{"formula": "amorphous BiTeTiOx (Bi:Te:Ti = 52:44:4)", "xc": "ML-r2SCAN with HSE06's shift", "remark": "a learned potential made the glass; this method failed a lab check", "refractive index n at λ = 633 nm": 2.292}
{"formula": "amorphous AlSiBOx (Al:Si:B = 68:19:13)", "xc": "ML-r2SCAN with HSE06's shift", "remark": "a learned potential made the glass; this method failed a lab check", "refractive index n at λ = 633 nm": 1.612}
{"formula": "amorphous SnGaGeOx (Sn:Ga:Ge = 49:36:15)", "xc": "ML-r2SCAN with HSE06's shift", "remark": "a learned potential made the glass; this method failed a lab check", "refractive index n at λ = 633 nm": 1.983}
{"formula": "amorphous Sr–C–N–H (25 at.% Sr, 24 at.% C, 12 at.% N and 39 at.% H, 2.481 g/cm3)", "xc": "ML-r2SCAN with HSE06's shift", "remark": "a learned potential made the glass; this method failed a lab check", "refractive index n at λ = 633 nm": 2.343}
{"formula": "amorphous NbTiSiOx (Nb:Ti:Si = 57:32:11)", "xc": "ML-r2SCAN with HSE06's shift", "remark": "a learned potential made the glass; this method failed a lab check", "refractive index n at λ = 633 nm": 2.161}
{"formula": "amorphous Ti62Nb21La17 oxide", "xc": "ML-r2SCAN with HSE06's shift", "remark": "a learned potential made the glass; this method failed a lab check", "refractive index n at λ = 633 nm": 2.299}
{"formula": "amorphous SiHfNbOx (Si:Hf:Nb = 56:36:8)", "xc": "ML-r2SCAN with HSE06's shift", "remark": "a learned potential made the glass; this method failed a lab check", "refractive index n at λ = 633 nm": 1.722}
{"formula": "amorphous Ga-Al-O-N (cation ratio Ga:Al = 84:16, N/(N+O) = 0.9)", "xc": "ML-r2SCAN with HSE06's shift", "remark": "a learned potential made the glass; this method failed a lab check", "refractive index n at λ = 633 nm": 2.183}
{"formula": "amorphous Zr88Sb12 oxide", "xc": "ML-r2SCAN with HSE06's shift", "remark": "a learned potential made the glass; this method failed a lab check", "refractive index n at λ = 633 nm": 2.182}
{"formula": "amorphous Hf-Al-La-O-N (cation ratio Hf:Al:La = 74:18:8, N/(N+O) = 0.5)", "xc": "ML-r2SCAN with HSE06's shift", "remark": "a learned potential made the glass; this method failed a lab check", "refractive index n at λ = 633 nm": 2.387}
{"formula": "amorphous SiB (atomic ratio Si:B = 41:59, 2.775 g/cm3)", "xc": "ML-r2SCAN with HSE06's shift", "remark": "a learned potential made the glass; this method failed a lab check", "refractive index n at λ = 633 nm": 3.72}
{"formula": "amorphous Li55Al29Ti16 oxide", "xc": "ML-r2SCAN with HSE06's shift", "remark": "a learned potential made the glass; this method failed a lab check", "refractive index n at λ = 633 nm": 1.762}
{"formula": "amorphous WHfNbAlOx (W:Hf:Nb:Al = 68:19:9:4)", "xc": "ML-r2SCAN with HSE06's shift", "remark": "a learned potential made the glass; this method failed a lab check", "refractive index n at λ = 633 nm": 1.898}
{"formula": "amorphous HfGaLaOx (Hf:Ga:La = 39:39:22)", "xc": "ML-r2SCAN with HSE06's shift", "remark": "a learned potential made the glass; this method failed a lab check", "refractive index n at λ = 633 nm": 1.994}
{"formula": "amorphous Al-La-Mg-O-N (cation ratio Al:La:Mg = 64:21:15, N/(N+O) = 0.17)", "xc": "ML-r2SCAN with HSE06's shift", "remark": "a learned potential made the glass; this method failed a lab check", "refractive index n at λ = 633 nm": 1.860}
{"formula": "amorphous Hf-Ba-O-N (cation ratio Hf:Ba = 82:18, N/(N+O) = 0.47)", "xc": "ML-r2SCAN with HSE06's shift", "remark": "a learned potential made the glass; this method failed a lab check", "refractive index n at λ = 633 nm": 2.346}
{"formula": "amorphous Ti-O-N (N/(N+O) = 0.5)", "xc": "ML-r2SCAN with HSE06's shift", "remark": "a learned potential made the glass; this method failed a lab check", "refractive index n at λ = 633 nm": 2.84}
{"formula": "amorphous Si28N41H22C9 at 2.202 g/cm³", "xc": "ML-r2SCAN with HSE06's shift", "remark": "a learned potential made the glass; this method failed a lab check", "refractive index n at λ = 633 nm": 1.893}
{"formula": "amorphous Hf78Lu15Al7 oxynitride with 50% N", "xc": "ML-r2SCAN with HSE06's shift", "remark": "a learned potential made the glass; this method failed a lab check", "refractive index n at λ = 633 nm": 2.424}
{"formula": "amorphous NbInSnOx (Nb:In:Sn = 51:27:22)", "xc": "ML-r2SCAN with HSE06's shift", "remark": "a learned potential made the glass; this method failed a lab check", "refractive index n at λ = 633 nm": 2.114}
{"formula": "amorphous lanthanum aluminum oxide (La0.91Al0.09O1.5)", "xc": "ML-r2SCAN with HSE06's shift", "remark": "a learned potential made the glass; this method failed a lab check", "refractive index n at λ = 633 nm": 2.059}
{"formula": "amorphous Si59Zr21Al20 oxide", "xc": "ML-r2SCAN with HSE06's shift", "remark": "a learned potential made the glass; this method failed a lab check", "refractive index n at λ = 633 nm": 1.632}
{"formula": "amorphous CaSiOx (Ca:Si = 67:33)", "xc": "ML-r2SCAN with HSE06's shift", "remark": "a learned potential made the glass; this method failed a lab check", "refractive index n at λ = 633 nm": 1.710}
{"formula": "amorphous In/Zn-doped SnO2 (12 cation % In and 7 cation % Zn)", "xc": "ML-r2SCAN with HSE06's shift", "remark": "a learned potential made the glass; this method failed a lab check", "refractive index n at λ = 633 nm": 2.090}
{"formula": "amorphous YLaScZrOx (Y:La:Sc:Zr = 43:24:20:13)", "xc": "ML-r2SCAN with HSE06's shift", "remark": "a learned potential made the glass; this method failed a lab check", "refractive index n at λ = 633 nm": 2.051}
{"formula": "amorphous SnSiZnOx (Sn:Si:Zn = 50:42:8)", "xc": "ML-r2SCAN with HSE06's shift", "remark": "a learned potential made the glass; this method failed a lab check", "refractive index n at λ = 633 nm": 1.788}
{"formula": "amorphous La34Si33Sr33 oxide", "xc": "ML-r2SCAN with HSE06's shift", "remark": "a learned potential made the glass; this method failed a lab check", "refractive index n at λ = 633 nm": 1.807}
{"formula": "amorphous zirconium tantalum oxide (Ta/(Zr+Ta) = 0.02)", "xc": "ML-r2SCAN with HSE06's shift", "remark": "a learned potential made the glass; this method failed a lab check", "refractive index n at λ = 633 nm": 2.209}
{"formula": "amorphous GeMgHfOx (Ge:Mg:Hf = 66:26:8)", "xc": "ML-r2SCAN with HSE06's shift", "remark": "a learned potential made the glass; this method failed a lab check", "refractive index n at λ = 633 nm": 1.764}
{"formula": "amorphous zirconium titanium oxide (Zr0.64Ti0.36O2)", "xc": "ML-r2SCAN with HSE06's shift", "remark": "a learned potential made the glass; this method failed a lab check", "refractive index n at λ = 633 nm": 2.275}
{"formula": "amorphous HfAlWOx (Hf:Al:W = 74:18:8)", "xc": "ML-r2SCAN with HSE06's shift", "remark": "a learned potential made the glass; this method failed a lab check", "refractive index n at λ = 633 nm": 2.036}
{"formula": "amorphous Y–N (59 at.% Y and 41 at.% N, 2.994 g/cm3)", "xc": "ML-r2SCAN with HSE06's shift", "remark": "a learned potential made the glass; this method failed a lab check", "refractive index n at λ = 633 nm": 2.549}